Machine-learning estimates, not calculations

According to ML-HSE06, the Li_{i}–Zn_{Si} pair in α-quartz silicon dioxide (remark: shallow levels aren't counted) has a trap level Et − Ev (+/0) of 0.68 eV.
According to ML-predicted r²SCAN, Ti migration by the interstitial mechanism in YOF (R-3m) (rhombohedral, charge +4) has a migration barrier of 2.27 eV.
At the ML-predicted HSE06 level, the F_{i}–Sb_{Ca} pair in alpha-calcium fluoride shows a complex binding energy for (Sb_{Ca}–F_{i})^+ from Sb_{Ca}^+ + F_{i}^0 (energy cost of separating the pair) of 0.05 eV.
At the ML-predicted HSE06 level, the W_{Hf}–Mg_{Hf} pair in orthorhombic hafnia (Pca2_1) shows a complex binding energy for (Mg_{Hf}–W_{Hf})^3- from Mg_{Hf}^2- + W_{Hf}^- (energy cost of separating the pair) of -0.18 eV.
According to estimated HSE06, the Cu_{i}–Si_{Al} pair in corundum (aluminum oxide) has a complex binding energy for neutral pair from neutral constituents (energy cost of separating the pair) of 3.42 eV.
At the ML-predicted HSE06 level, As on O's site next to W on Hf's site in HfZrO4 (Pc) (an ordered alloy) (remark: shallow levels aren't counted) shows a trap level Et − Ev (0/−) of 3.86 eV.
According to estimated HSE06, the Li_{Zn}–C_{O} pair in wurtzite zinc(II) oxide (remark: shallow levels aren't counted) has a trap level Et − Ev (3+/+) of 1.08 eV.
At the estimated HSE06 level, the F_{i}–V_{Se} pair in zinc-blende ZnSe (F-43m) shows a complex binding energy for neutral pair from neutral constituents (energy cost of separating the pair) of 1.85 eV.
According to ML-estimated HSE06, the K_{i}–Cr_{i} pair in α-stannous oxide (P4/nmm) has a complex binding energy for (Cr_{i}–K_{i})^3+ from Cr_{i}^2+ + K_{i}^+ (energy cost of separating the pair) of -0.24 eV.
According to surrogate HSE06, the Pd_{Si}–Pd_{Si} pair in diamond cubic silicon (remark: shallow levels aren't counted) has a trap depth Ec − Et (−/2−) of 0.08 eV.
According to ML-estimated HSE06, a vacancy of B next to interstitial Cl in BN (F-43m) has a complex binding energy for (V_{B}–Cl_{i})^- from V_{B}^2- + Cl_{i}^+ (energy cost of separating the pair) of 5.97 eV.
According to estimated HSE06, the O_{C}–Mo_{C} pair in diamond (carbon) has a complex binding energy for neutral pair from neutral constituents (energy cost of separating the pair) of 5.38 eV.
At the ML-predicted r²SCAN level, Fe_{i} diffusion in bixbyite scandia (Ia-3) (q=0) shows a migration barrier of 1 eV.
At the ML-estimated HSE06 level, the Hf_{In}–Ca_{In} pair in bixbyite indium(III) oxide (Ia-3) shows a complex binding energy for neutral pair from neutral constituents (energy cost of separating the pair) of 2.53 eV.
At the ML-r²SCAN level, Ta migration by the vacancy mechanism in GaP (F-43m) (zinc-blende, on Ga's site, paired with a vacancy of Ga, charge -2) shows a migration barrier of 2.18 eV.
According to ML-predicted HSE06, the Te_{N}–Ca_{Al} pair in w-aluminum nitride has a complex binding energy for EF at the VBM (energy cost of separating the pair) of 2.29 eV.
At the ML-estimated HSE06 level, the Te_{N}–O_{N} pair in wurtzite gallium(III) nitride shows a complex binding energy for neutral pair from neutral constituents (energy cost of separating the pair) of -0.11 eV.
According to ML-estimated HSE06, the Cr_{i}–Sn_{Ge} pair in rutile germania (P4_2/mnm) has a complex binding energy for (Sn_{Ge}–Cr_{i})^3+ from Sn_{Ge}^0 + Cr_{i}^3+ (energy cost of separating the pair) of -0.02 eV.
At the surrogate HSE06 level, Na on Si's site next to interstitial Cr in β-Si3N4 (P63/m) (remark: shallow levels aren't counted) shows a trap level Et − Ev (−/2−) of 2.93 eV.
At the surrogate HSE06 level, the N_{O}–As_{O} pair in beta-gallium(III) oxide (C2/m) shows a complex binding energy for (As_{O}–N_{O})^0 from As_{O}^0 + N_{O}^0 (energy cost of separating the pair) of 1.49 eV.
At the ML-HSE06 level, the H_{i}–C_{i} pair in 2H-tungsten diselenide (remark: shallow levels aren't counted) shows a trap level Et − Ev (+/0) of 0.77 eV.
At the surrogate HSE06 level, S migration by the vacancy mechanism in ZnTe (F-43m) (zinc-blende, on Te's site, paired with a vacancy of Te, charge +2) shows a migration barrier of 1.44 eV.
According to estimated HSE06, the Hf_{Mg}–Ca_{Mg} pair in rock-salt magnesia (remark: shallow levels aren't counted) has a trap level Et − Ev (2+/+) of 5.21 eV.
According to ML-r²SCAN, Pd_{i} diffusion in zircon-type hafnium orthosilicate (I4_1/amd) (q=+3) has a migration barrier of 0.99 eV.